Crystal  Theory  Interface energy [J/m²]
Ni2B/CdTe (110) Schottky junction  ML-r2SCAN  1.42
TaCr2/InGaP2 (001) Schottky junction  ML-r2SCAN  0.49
Sc3In on InGaP2(001)  ML-r2SCAN  -1.80
ZrGe on ZnTe(001)  ML-r2SCAN  0.59
ScAs/SiGe (110) Schottky junction  ML-r2SCAN  1.03
CuAl/Cd2SeTe (110) Schottky junction  ML-r2SCAN  0.91
LaPd3/BP (110) Schottky junction  ML-r2SCAN  1.09
TaPt3/Si (110) Schottky junction, with Se segregation  ML-r2SCAN  0.32
RhBi/InP (100) Schottky junction  ML-r2SCAN  0.38
NbAl3/Ga2AsP (110) Schottky junction  ML-r2SCAN  1.27
Pd2As/InGaAs2 (001) Schottky junction  ML-r2SCAN  0.58
RhSn2/InAlP2 (001) Schottky junction  ML-r2SCAN  0.87
LaC2 on H-terminated diamond(111)  ML-r2SCAN  -0.02
TiPt8/Si (110) Schottky junction, with Y segregation  ML-r2SCAN  -1.80
FeGe/CdTe (001) Schottky junction  ML-r2SCAN  1.46
Ti2Ga3/O-terminated diamond (110) Schottky junction  ML-r2SCAN  -3.26
Yb3Si5/c-BN (001) Schottky junction  ML-r2SCAN  3.73
Zr2Ni/InAlP2 (110) Schottky junction  ML-r2SCAN  -0.74
YGa2/AlGaAs2 (110) Schottky junction  ML-r2SCAN  0.40
VNi3/InGaAs2 (110) Schottky junction  ML-r2SCAN  0.90
VIr/AlGaSb2 (001) Schottky junction  ML-r2SCAN  0.89
Pd5B2/ZnS (001) Schottky junction  ML-r2SCAN  1.06
Ta5Si3/InGaP2 (001) Schottky junction  ML-r2SCAN  0.91
ZrVSi/α-Ga2O3 (0001) Schottky junction  ML-r2SCAN  -3.09
LaTe/4H-SiC (000-1) Schottky junction  ML-r2SCAN  1.92
YGa2/Si (100) Schottky junction, with Mo segregation  ML-r2SCAN  0.73
Hf5Ge3/InGaP2 (001) Schottky junction  ML-r2SCAN  -0.10
GdSi2/AlGaSb2 (001) Schottky junction  ML-r2SCAN  -0.15
LaNi3 on ZnS(001)  ML-r2SCAN  -1.50
ZrNi2Si2/Si (100) Schottky junction  ML-r2SCAN  1.27
ScB12/InAlAs2 (001) Schottky junction  ML-r2SCAN  1.53
YGa2 on InAs(001)  ML-r2SCAN  -0.04